Learned estimates of DFT results for materials that may not exist (not simulated directly).

According to ML-r²SCAN with hybrid band edges, a single-layer MoSe2 channel with a B0.6Al0.4O1.5 dielectric (remark: a learned potential made the glass; this method failed a lab check) has a conduction band offset (B0.6Al0.4O1.5 relative to MoSe2) of 2.50 eV.

According to ML-r²SCAN with HSE06 band edges, a MoNi3 contact on Si(100), with Ga segregation (remark: this method failed a lab check) has an n-SBH of 0.59 eV.

At the ML-r²SCAN level, La2Ti2GeBi2O12 [P-1] shows an effective mass of a hole (m*_h) of 3.8 m₀.

According to ML-r²SCAN+rVV10, CrNi2S4 [P-42m] has a bulk modulus K of 34.7 GPa.

At the ML-r²SCAN+rVV10 with HSE06 band edges level, the Pd(100)–single-layer h-BN interface (remark: this method failed a lab check) shows an n-SBH of 2.88 eV.

At the ML-r²SCAN+rVV10 with HSE06 band edges level, P63/mmc Hf(10-11) on Cmcm TlI(010) (remark: this method failed a lab check) shows an n-SBH of 0.71 eV.

According to ML-r²SCAN+rVV10, Sr4SiAt4 [C2/m] has a predicted energy band gap of 0.74 eV.

At the ML-r²SCAN with HSE06 band edges level, the point defect C_N in Al7ScN8 [Cm] (remark: further charges may be stable) shows a (−/0) thermodynamic transition level above the valence band edge of 1.96 eV.

At the ML-r²SCAN level, ZnIrMo3 [Cmmm] shows an average linear thermal expansivity at T = 300 K of 7.3 10⁻⁶/K.

According to ML-r²SCAN, glassy SiMgOx (Si:Mg = 73:27) (remark: a learned potential made the glass) has a predicted band gap including tail states of 4.43 eV.

According to ML-r²SCAN+U, TiCuTbBaO6 [P4/mmm] (remark: 4f levels left out) has a predicted energy band gap of 0.45 eV.

At the ML-r²SCAN level, Te11Pt4 (130) [Cmcm] shows an electron work function of 4.80 eV.

At the ML-r²SCAN with HSE06's shift level, glassy lutetium barium zirconium oxide (Ba/(Lu+Ba+Zr) = 0.14, Zr/(Lu+Ba+Zr) = 0.07) (remark: a learned potential made the glass; this method failed a lab check) shows a predicted optical band gap (Tauc) of 4.96 eV.

According to ML-r²SCAN with HSE06 band edges, a RuB2 contact on BAs(001) (remark: this method failed a lab check) has an n-SBH of 1.31 eV.

At the ML-r²SCAN with HSE06 band edges level, the point defect Ge_Al in Al2Ag2TeS3 [C2] (remark: further charges may be stable) shows a (−/0) thermodynamic transition level above the valence band edge of 1.84 eV.

At the ML-r²SCAN level, MgBe3Se2S2 [Pm] (at 300 K) shows a phonon thermal conductivity of the isotopically pure crystal of 25.2 W m-1 K-1.

At the ML-r²SCAN level, UBaNaN3 [P-1] shows a m_e* of 4.5 m₀.

According to ML-HSE06, WTl2RbF6 [C2/m] has a predicted energy band gap of 1.49 eV.

At the ML-DD-RSH-CAM level, the point defect Ge_Mg in ZnMg2O3 [P-3m1] (remark: further charges may be stable) shows a (0/+) thermodynamic transition level above the valence band edge of 5.15 eV.

At the ML-HSE06 level, the point defect Ga_B in Ag3BO3 (silver(I) orthoborate) [R-3c] (remark: further charges may be stable) shows a (−/0) thermodynamic transition level above the valence band edge of 1.82 eV.

According to ML-G0W0 with spin-orbit coupling, GaAuHg2Se4 [I-42m] has a predicted energy band gap of 0.13 eV.

According to ML-r²SCAN+rVV10, SnSiSe4 (112) [I-42m] has a surface energy γ of 0.41 J/m2.

At the ML-r²SCAN level, In2AgLiTe4 [Pc] (temperature: 300) shows a mean κ_lat at 300 K with no phonon–isotope scattering (r2SCAN phonon BTE) of 1.96 W m-1 K-1.

At the ML-r²SCAN level, glassy TaGeYOx (Ta:Ge:Y = 38:33:29) (remark: a learned potential made the glass) shows an ε(0) of 14.4.